ML estimates for materials that may not exist (not first-principles results):

[ML-DFT (r2SCAN)] SnZnCa₂ (Fm-3m), (111) slab: E_surf = 0.71 J/m2
[ML-HSE06 + SOC] InₓAl₁₋ₓAs (x = 0.5)/MgSe on InP(001) (remark: this method failed a lab check): valence band lineup (In₀.₅Al₀.₅As measured from MgSe) = 1.65 eV
[ML-DFT (r2SCAN)] CoCaSiO₄ (Pnma): average linear thermal expansion coefficient at room temperature = 9.3 ppm/°C
[ML-DFT (r2SCAN)] IrTaCa (P4/nmm): room-temperature resistivity = 32.6 micro-ohm cm
[ML-DFT (r2SCAN)] CaLa2ZrSe6 (Pnnm), (130) surface: IP = 5.29 eV
[ML-HSE06 + SOC] CdS0.625Te0.375/MgS0.4375Se0.0625Te0.5 on ZnTe(001) (remark: this method failed a lab check): conduction band lineup (MgS₀.₄₃₇₅Se₀.₀₆₂₅Te₀.₅ measured from CdS₀.₆₂₅Te₀.₃₇₅) = 1.32 eV
[ML-hybrid DFT (HSE06)] IrRhO₄ (I4₁md): estimated band-gap energy = 0.00 eV
[ML-DFT (r2SCAN)] Cu₈H₂Pd₈Au₉ (P4/mmm): heat of formation = -0.10 eV per atom
[ML-DFT (r2SCAN)] Nb (P6₃/mmc), dilute Si impurity: enthalpy of solution from the pure element = -1.21 eV
[ML-DFT (r2SCAN)] GeTeSe glass (atomic ratio Ge:Te:Se = 14:19:67) (remark: a learned potential made the glass): DC dielectric constant = 12.2
[ML-DFT (r2SCAN)] Ti₃SiC₂ on top of AlP(110): γ_int = -0.53 J/m2
[ML-hybrid DFT (HSE06)] LuLa₃Te₆ (P2₁/c): estimated band-gap energy = 1.58 eV
[ML-RPBE] SnAg₂Sc₃ (Cmmm), (010) slab: RPBE-calculated adsorption energy E_ads for OOH = 1.68 eV
[ML-r2SCAN+rVV10] LiTiO₅Sb (P2₁/c), (100) slab: IP = 7.48 eV
[an ML model of a dielectric-dependent hybrid + SOC] LaSc0.25In0.75O3/BaSnO3 on BiSc0.25In0.75O3(001) (remark: this method failed a lab check): valence band lineup (LaSc₀.₂₅In₀.₇₅O₃ measured from BaSnO₃) = 0.63 eV
[ML-r2SCAN+rVV10 with HSE06 band edges] In₂CuAgS₄ (I-42m), sulfur monovacancy, Δμ at the growth limit of lowest defect ΔH_f (remark: further charges may be stable): ΔH_f (E_F = E_VBM + E_g/2) = 1.44 eV